Surrogate-model predictions

Calculations on the copper–carbon complex (Cu$_{\mathrm{Al}}$–C$_{\mathrm{O}}$) in corundum (Al$_2$O$_3$) with estimated HSE06 yield a binding energy (positive if they attract) (C_O(+1) + Cu_Al(-1) → C_O–Cu_Al(0)) of 2.74 eV.